Machine-learning estimates, not calculations

| compound | theory | remark | W_sep [J/m²] |
|---|---|---|---|
| La10Si8O3(10-10)/monoclinic MoO2(10-1) stack | ML-predicted r2SCAN+rVV10 | - | 2.05 |
| Li2Se(110)/KCuO2(110) stack | ML-predicted r2SCAN+rVV10 | - | 0.56 |
| Nb2Se3(10-1)/Ni2In3(01-11) stack | ML-predicted r2SCAN+rVV10 | - | 0.85 |
| TiGe2(010)/cubic La(100) stack | ML-predicted r2SCAN+rVV10 | - | 2.47 |
| F-43m BAs(100) on P42/mnm RuIn3(001) | ML-predicted r2SCAN+rVV10 | - | 1.77 |
| Im-3m Nb(110) on Pa-3 RuTe2(110) | ML-predicted r2SCAN+rVV10 | this method failed a lab check: work of separation | 3.05 |
| LaCu2(10-11)/Ag2BaSnSe4(010) stack | ML-predicted r2SCAN+rVV10 | this method failed a lab check: work of separation | 1.39 |
| ZrN(100)/Na(110) stack | ML-predicted r2SCAN+rVV10 | - | 0.65 |
| LaOF(101)/cubic CdS(111)A stack | ML-predicted r2SCAN+rVV10 | - | 0.94 |
| Si3Ge(110) [diamond structure (100)]/CaGeN2(001) stack | ML-predicted r2SCAN+rVV10 | - | 2.74 |
| ZrIr3(100)/Li2CeP2(10-11) stack | ML-predicted r2SCAN+rVV10 | this method failed a lab check: work of separation | 3.55 |
| BaHCl(001)/PbSe(111) stack | ML-predicted r2SCAN+rVV10 | - | 0.19 |